Task: estimate the ML-r2SCAN meta-GGA result for ScPtZn3 (space group P4/nmm).
Answer: reflectivity at 650 nm 62.8 %

Q: What does ML-r2SCAN meta-GGA give for Sr$_4$SnO$_2$ (space group No. 166)?
A: The reflectivity at 650 nm is 33.4 %.

Q: What does ML-r2SCAN meta-GGA give for HfCu$_{12}$Sn$_3$ (space group No. 2)?
A: The reflectivity at 650 nm is 68.0 %.

Q: What does ML-r2SCAN meta-GGA give for Ti6In2Ge3MoC2 (space group C2)?
A: The reflectivity at 650 nm is 50.4 %.

Q: What does ML-r2SCAN meta-GGA give for Ca2Si3PPt2S2 (space group P-4m2)?
A: The reflectivity at 650 nm is 37.3 %.

Task: estimate the ML-r2SCAN meta-GGA result for YReBeB3 (space group Pbam).
Answer: reflectivity at 650 nm 44.6 %

Task: estimate the ML-r2SCAN meta-GGA result for CaPd$_8$Cu$_2$ (space group No. 12).
Answer: reflectivity at 650 nm 62.2 %

Task: estimate the ML-r2SCAN meta-GGA result for Gd3RuCl3 (space group I4132, No. 214).
Answer: reflectivity at 650 nm 30.4 %